Estimates from a network trained on simulations for materials that may not exist.

Crystal	Space group	System	Method	VBM depth below vacuum [eV]
(0001)-oriented LaPdSbO$_6$ surface	P-31c	from the bulk band edges	ML-r²SCAN	4.48
BaBeTe2	C2/c	(110) surface, from the bulk band edges	ML-r²SCAN	4.46
CaAg2WS4	P-1	(2-21) surface, from the bulk band edges	ML-HSE	5.13
Ta2PO6	P42/mnm	(100) surface, from the bulk band edges	ML-r2SCAN+U	5.05
(110)-oriented InMnF$_6$ surface	Fm-3m	from the bulk band edges	ML-HSE	9.44
(001)-oriented Mo$_2$SiSe$_4$ surface	P2$_1$/c	from the bulk band edges	ML-HSE	5.34
RaSrScO3F	P4/nmm	(001) surface, from the bulk band edges	ML-r2SCAN+U	3.57
(118)-oriented Ga$_2$Ni$_7$WO$_{12}$ surface	P4$_2$/nmc	from the bulk band edges	ML-HSE	4.58
(010)-oriented Ba$_2$InF$_8$ surface	P-1	from the bulk band edges	ML-r²SCAN	8.19
(012)-oriented CaLaMgSbO$_6$ surface	Pc	from the bulk band edges	ML-HSE	7.26
(110)-oriented FeGa$_2$O$_4$ surface	I4$_1$/amd	from the bulk band edges	ML-r2SCAN+U	4.96
(101)-oriented CdZnSe$_2$ surface	I-42d	from the bulk band edges	ML-r2SCAN+rVV10	6.10
(103)-oriented SiNi$_2$Ag$_6$Bi$_2$RuSe$_{12}$ surface	P-1	from the bulk band edges	ML-HSE	5.52
(20-1)-oriented Li$_3$Y$_2$AcS$_6$ surface	C2/m	from the bulk band edges	ML-r2SCAN+rVV10	5.38
(211)-oriented Ni$_2$Ta$_2$O$_7$ surface	P-1	from the bulk band edges	ML-HSE	8.20
(102)-oriented C$_6$H$_5$IO surface	P2$_1$/c	from the bulk band edges	ML-r²SCAN	5.68